At the ML-DFT-r2SCAN level, SrAu3Si2 (space group C2/m) shows an ωp of 4.05 eV.
At the ML-DFT-r2SCAN level, La8Ti4ZnSi2Sb2 (space group P4mm) shows a G of 30.7 GPa.
At the ML-r²SCAN with HSE06's shift level, a-(Al2O3)0.361(TiO2)0.435(HfO2)0.204 (remark: a learned potential made the glass; this method failed a lab check) shows a predicted Tauc bandgap Eg of 4.31 eV.
According to ML-DFT-r2SCAN, the (123) surface of Mg2CrCd2In7Ge4As16 (space group I-4) has an E_surf of 0.66 J/m².
According to ML-DFT-r2SCAN, the (010) Ag2HgSiTeS3 surface (space group C2) (from the bulk band edges) has a VBM depth below vacuum of 5.76 eV.
According to ML-DFT-r2SCAN, MgSnP2 (space group P-1) has an ε∞ of 8.4.
At the ML-r²SCAN+rVV10 level, a single germanium impurity atom in Sb (space group R-3m) shows a solution energy relative to the elemental solute of 0.27 eV.
According to ML-r²SCAN+rVV10 with HSE06 band edges, TiN(100)/Sc2S3(001) (remark: this method failed a lab check) has an n-SBH of 0.20 eV.
At the ML-r²SCAN+U level, CdMn2V2O8 (space group I41/acd) (remark: without LO-TO splitting) shows a top zone-centre optical mode of 893 cm^-1.
According to ML-DFT-r2SCAN, the (102) Mn(CN2)2 surface (space group P21/c) has an E_surf of 0.24 J/m².
According to ML-r²SCAN, with HSE06's ε∞, NiS2O6 (space group R3) has a total (electronic + ionic) dielectric constant of 5.08.
At the ML-r²SCAN with HSE06 band edges level, interstitial H in GeO2 (space group C2/c) (remark: further charges may be stable) shows a trap level Et − Ev (+1/0) of 4.47 eV.
According to ML-DFT-HSE06, AgGa5Te8 (space group C2) has a predicted Eg of 0.90 eV.
According to ML-r²SCAN+rVV10, ordered SnTe0.5Se0.5 (space group Pm) has a mean linear CTE at room temperature of 13.4 ppm/°C.
At the ML-r²SCAN+rVV10 level, a-Al86N14 (at.%, 2.439 g/cm3) (remark: a learned potential made the glass) shows a Young modulus of 122 GPa.
At the ML-DFT-r2SCAN level, a-Hf0.75Zr0.16B0.09O1.398N0.372 (remark: a learned potential made the glass) shows a static relative permittivity of 21.3.
According to ML-RPBE, the (32-51) surface of Ag3Sc13S7 (space group R3m) has an E_surf of 0.84 J/m².
At the ML-HSEsol level, SrHgSnS4 (space group Ama2) shows a total (electronic + ionic) dielectric constant of 12.1.
According to ML-r²SCAN, quasi-harmonic to first order, BiSc3S2 (space group Immm) has an average linear CTE at room temperature (r2SCAN) of 14.0 ppm/°C.
At the ML-r²SCAN+U level, LiAlAs2O7 (space group C2) (remark: without LO-TO splitting) shows a top zone-centre optical mode of 966 cm^-1.
According to ML-r²SCAN+U, CoPdP2O7 (space group P63/m) has a hole effective mass of 5.9 m0.
According to ML-r²SCAN+rVV10, Cd(OH)Cl (space group Cmc21) (temperature: 300) has a directionally averaged lattice thermal conductivity κl at room temperature for a monoisotopic composition (Peierls–Boltzmann equation, r2SCAN) of 2.51 W/m-K.
At the ML-r²SCAN+rVV10 level, Bi4H9C9S5NO10 (space group C222) shows a G of 15.1 GPa.
According to ML-DFT-r2SCAN, a-(Al2O3)0.596(P2O5)0.239(GeO2)0.165 (remark: a learned potential made the glass) has a static relative permittivity of 6.62.